Predictions of a model fitted to DFT for materials that may not exist:

## monoclinic La<sub>2</sub>Mg<sub>2</sub>Te<sub>5</sub> (lanthanum magnesium telluride) (Pm), (001) slab
ML-r2SCAN+rVV10 results
ionization potential: 5.42 eV

## BaLaInSe4 (P21/m), (001) surface
ML-r2SCAN+rVV10 results
ionization potential: 3.72 eV

## orthorhombic Al<sub>2</sub>AsP (Pmc2<sub>1</sub>), Mg-for-As substitution, in the growth that favours it most
ML-r2SCAN with HSE06 band edges results
remark: further charges may be stable
formation energy with the Fermi level at midgap: 2.82 eV

## ZnGaN2 (P3m1), Zn and Ga on each other's sites, charge: 0
ML-r²SCAN results
swap energy ΔE<sub>swap</sub> for two nearby atoms: -0.14 eV

## trigonal Cd<sub>5</sub>Cl<sub>6</sub>HgP<sub>2</sub> (P-3m1)
ML-r2SCAN+rVV10 results
predicted VBM–CBM gap: 2.44 eV

## Nb6AuGa3 (Cmcm)
ML-r²SCAN results
predicted VBM–CBM gap: 0.00 eV

## monoclinic HgBe<sub>7</sub>Te<sub>8</sub> (mercury beryllium telluride) (C2)
ML-HSE06 results
high-frequency relative permittivity: 7.30

## monoclinic Li<sub>2</sub>SnN<sub>2</sub> (lithium tin nitride) (P2<sub>1</sub>/c)
ML-r2SCANh results
ε(0): 12.5

## cubic Mg<sub>3</sub>RhO<sub>6</sub> (magnesium rhodium oxide) (Ia-3)
ML-r²SCAN results
average electron effective mass: 2.9 m_0

## tetragonal Hf<sub>6</sub>Ti<sub>2</sub>NbGe<sub>5</sub> (hafnium titanium niobium germanide) (P4/nmm)
ML-r²SCAN results
ω<sub>p</sub>: 2.90 eV

## trigonal Ce<sub>2</sub>SeTe<sub>3</sub> (P3m1)
ML-HSE06 results
high-frequency relative permittivity: 14.6

## CuAu(101) on NaTaO3(010) (orthorhombic perovskite structure)
ML-r2SCAN+rVV10 with HSE06 band edges results
electron injection barrier: 0.88 eV

## AgSe2 (Pnnm)
ML-r²SCAN results
shear modulus G: 16.2 GPa

## monoclinic InS (indium sulfide) (C2/c)
ML-HSE06 results
predicted VBM–CBM gap: 1.98 eV

## monoclinic S<sub>5</sub>Sc<sub>4</sub>Se (C2/m), Zr-for-Sc substitution
ML-r2SCAN with HSE06 band edges results
remark: further charges may be stable
(+1/0) defect level above the top of the valence band: 0.91 eV

## Sr5Mo2N7 (P-1)
ML-HSE06 results
high-frequency relative permittivity: 5.07